Properties predicted by machine learning for possibly hypothetical materials

a-Y0.36Ge0.3Mg0.23Al0.11OxNy (N/(N+O) = 0.4) by an ML model of a learned potential → mass density ρ_m 4.30 g cm⁻³
Rb3H3As2O8 in P1 by ML-r²SCAN (remark: without LO-TO splitting) → ω_max(Γ) 3073 cm⁻¹
Ga2SbP in I-42d by ML-HSE → electronic dielectric constant 11.4
NiGe contact on GaP (001) by ML-r²SCAN → specific interface energy γ_i 1.15 J m⁻²
tetragonal Cs2HgO2 (001) grown on trigonal CaMg2Sb2 (0001) by ML-r2SCAN+rVV10 (remark: this method failed a lab check) → work of interfacial separation 0.44 J m⁻²
ReB2 contact on 3C-SiC (001) by ML-r²SCAN → specific interface energy γ_i 3.00 J m⁻²
K3LaTeH3I7 in P2_1 by ML-r2SCAN+rVV10, without spin-orbit coupling → m_e* 2.9 m_e
NaLiPd(PO4)F in Pnma by ML-r2SCAN+U → m_h* 2.16 m_e
cubic SiGe (110) deposited on orthorhombic BaSiO3 (001) by ML-r2SCAN+rVV10 with HSE06 band edges → valence band offset (SiGe relative to BaSiO3) 4.34 eV
VSiMo6Pt9 in P-6m2, vacancy-mediated molybdenum self-diffusion, path: the easiest by ML-r2SCAN on a learned potential's paths → E_mig 2.22 eV
monolayer Bi2Te3 on Td-WTe2 by ML-r2SCAN+rVV10 with HSE06 band edges (remark: this method failed a lab check) → n-type Schottky barrier -0.25 eV
CaCd2S3 in Cmc21, (100) surface, from the bulk band edges by ML-r2SCAN+rVV10 → VBM depth below vacuum 6.27 eV
Sr2AgAs in P1, at T = 300 K by ML-r2SCAN+rVV10 → lattice thermal conductivity κ_pure of isotopically pure material 1.21 W/m·K
a-Si0.84La0.08Ta0.08O2 by ML-HSE (remark: a learned potential made the glass) → estimated band gap (tail states included) 5.69 eV
solid solution of phosphorus in platinum at a temperature of 600 K by ML-r²SCAN → free energy of solute segregation to grain boundaries -1.43 eV
CaHg2O2 in R-3m by ML-r²SCAN → formation enthalpy -1.48 eV/atom
FeC4PH12Br4 in F-43m by ML-HSE → electronic dielectric constant 3.07
LaW5 in P-62m by ML-r²SCAN → estimated band gap 0.00 eV
Rb2Mg3Te4 in Ibam by ML-r2SCANh → static dielectric constant 8.7
SrGa2TiO6 in Fddd by ML-r²SCAN → m_e* 1.48 m_e
rhombohedral Bi4Te3 (10-11) grown on half-Heusler LiZnP (110) by ML-r2SCAN+rVV10 (remark: this method failed a lab check) → work of interfacial separation 0.56 J m⁻²
amorphous Te27As17Se56 by ML-r2SCAN+rVV10 (remark: a learned potential made the glass) → formation energy 0.04 eV/atom
BaAl4GeTe8 (001) in C2, from the bulk band edges by ML-r²SCAN → VBM depth below vacuum 5.22 eV
kesterite AgCuZnSnSe4, antimony substitutional on tin by ML-HSE (remark: further charges may be stable) → acceptor ionization energy (0/1-) 0.83 eV